Q: What does ML-r²SCAN+rVV10 shifted to the HSE06 gap give for monoclinic Sb2S3 (C2/m, no. 12)?
A: The direct absorption onset at α = 10 μm⁻¹ is 2.37 eV.